Predictions of a model fitted to DFT for materials that may not exist (not first-principles results):

* LaSbSi5 [P4/mmm]: ML-DFT (r2SCAN) visible light transmission (VLT) through a 10 nm film 16.6 %